Compound & Symmetry & Case & Functional & Remark & Result \\
\hline
TlGa$_{5}$S$_{8}$ & C2 & - & ML-r2SCAN meta-GGA & - & electron effective mass 0.77 m_e \\
F$\bar{4}$3m ZnS (110) on a C2/m Ga$_{2}$O$_{3}$ (100) substrate & - & - & ML-r2SCAN+rVV10 with HSE06 band edges & - & valence offset (film less substrate) 1.65 eV \\
HfNbCAs & P$\bar{3}$m1 & neutral missing Nb atom (VNb), Nb-rich limit & ML-r2SCAN meta-GGA & - & formation energy 4.05 eV \\
Ti$_{9}$GeO$_{20}$ & C2/m & (001) surface, from the bulk band edges & ML-r2SCAN+U & - & ionization potential 7.29 eV \\
Ba$_{6}$Na$_{3}$AlSb$_{2}$As$_{9}$ & P$\bar{1}$ & (1$\bar{1}$1) surface & ML-r2SCAN+rVV10 & - & ionization potential 3.30 eV \\
R-3m TlErS2(0001) on Pna21 ZnGeN2(100), fit 2 & - & - & ML-r2SCAN+rVV10 with HSE06 band edges & 4f levels left out & valence offset (film less substrate) 2.01 eV \\
TlSbSe$_{2}$ & P2$_{1}$/m & (001) surface & ML-r2SCAN+rVV10 & - & surface energy 0.26 J/m2 \\
Al$_{4}$SnS$_{7}$ & Pc & neutral missing S atom (VS), S-rich limit & ML-r2SCAN meta-GGA & - & formation energy 3.11 eV \\